Machine-learning estimates for known or invented materials (not simulated directly).

Q: What does ML-r²SCAN give for SrFeCr2O8 (C2/m, #12)?
A: The predicted band gap is 0.0 eV.

Q: What does ML-r²SCAN give for Sb3Se4 (Fd-3m)?
A: The predicted band gap is 0.0 eV.

Task: estimate the ML-GGA-PBEsol result for RuTc2Ge2 (C2/m, #12).
Answer: predicted band gap 0.0 eV

Task: estimate the ML-r²SCAN result for YMo2Si (Cmcm, #63).
Answer: predicted band gap 0.0 eV